Approximate values from a learned model

crystal	symmetry	system	method	remark	result
P4/mbm Mo3B2(110) on F-43m ScPtSb(110)	-	-	ML-r²SCAN+rVV10 with HSE06 band edges	this method failed a lab check	Schottky barrier height for electrons 0.78 eV
cubic LaNi2(110)/orthorhombic InOF(100) interface	-	-	ML-r²SCAN+rVV10 with HSE06 band edges	this method failed a lab check	Schottky barrier height for electrons -0.53 eV
Ga4CaSrO8(110) slab	Imm2, orthorhombic	-	ML-RPBE	-	DFT (RPBE) adsorption energy for H* -0.13 eV
phosphorus(V) oxide	Pnma, orthorhombic	O-site C (C_O)	ML-DD-RSH-CAM	further charges may be stable	acceptor ionization energy (0/-) 6.36 eV
monolayer MoSi2N4 supported on TaN(100)	-	-	ML-r²SCAN+rVV10 with HSE06 band edges	this method failed a lab check	Schottky barrier height for electrons -0.15 eV
MgGaO4B	Cccm, orthorhombic	-	ML-HSE06 hybrid DFT	-	predicted energy gap 5.32 eV
amorphous SiO2/HfO2 with a mixed-oxide dipole layer (75% Dy, 25% Ac)	-	-	ML-r2SCAN meta-GGA	a learned potential made the glass; this method failed a lab check; the HfO2 is largely crystalline	threshold voltage shift ΔVth -0.445 V
Sn2Au2Ca3	C2/m, monoclinic	-	ML-r2SCAN meta-GGA	-	bulk modulus B0 50.4 GPa